Crystal  Symmetry  Method  Plasma energy ħω_p [eV]
C₆Ge₈Mg₁₅N₂Sc₅  R3m, rhombohedral  ML-DFT (r2SCAN)  2.83
AlAu₂Hf₂  Cmmm, orthorhombic  ML-DFT (r2SCAN)  4.37
B₆Fe₂₀Si₃  P2/m, monoclinic  ML-DFT (r2SCAN)  2.87
La₂NpPd₆Sb₂Sn  Cm, monoclinic  ML-r2SCAN+rVV10  2.37